Rough figures, taken from calculations and perturbed at random

Formula, Symmetry, Case, Theory, Remark, Result
C, Fd-3m, O on C's site, approximate HSE06, -, transition level above valence band (-1/-2) 5 eV
β-gallium(III) oxide, -, S incorporated on the O sublattice adjacent to Fe incorporated on the Ga sublattice (S_O–Fe_Ga), approximate HSE06, Fe_Ga–S_O(+6) may not be converged; Fe_Ga–S_O(+5) may not be converged; the host may rearrange around Fe_Ga–S_O(+5); the host may rearrange around Fe_Ga–S_O(+6), transition level above valence band (+6/+5) 0.57 eV
rocksalt magnesium oxide, -, oxygen–magnesium divacancy (Va_O–Va_Mg), approximate HSE06, -, transition level above valence band (-1/-2) 4.89 eV
monoclinic HfO2, P21/c, Mg on Hf's site next to Sc on Hf's site, approximate HSE06, -, transition level above valence band (-1/-3) 1.48 eV